Estimates, from a fitted model

Columns: ML-estimated volume per atom V₀ [Å^3]; ML-estimated thermal conductivity [W/(cm K)]; ML-estimated formation enthalpy [eV/atom]; ML-estimated θ_D [kelvins]
Zr5Hf2S3O: 17.91 0.113 -1.56 340
SnY2Ge: 24.8 0.155 -0.92 300
Sc2Te0.09Se2.91: 24.0 0.0205 -1.87 290
TmRuC2: 12.37 0.161 -0.39 430
Ti3AlSe: 16.64 0.054 -0.76 360
LuTi2B4: 10.77 0.407 -0.96 730
AlYBaO4: 14.45 0.0218 -3.59 450
P4Cu9Cl2O18: 12.05 0.0247 -1.58 410
Ba4Co3IrO15Sm4: 14.44 0.0185 -2.76 340
H10RuC3Br2Cl2O: 13.34 0.0130 -0.43 200
P-1 B2WO2F4: 13.60 0.0294 -2.52 240
Zr3Na8B2H3F29: 12.39 0.0131 -3.24 310
NiGe5H10Se2Br4O4: 17.40 0.0108 -0.68 190
I-42m RbSbIF3: 24.7 0.0062 -2.15 150
TbNaSiO4: 13.00 0.0251 -3.30 470
NiFeNaGe2O7: 11.91 0.0347 -1.81 470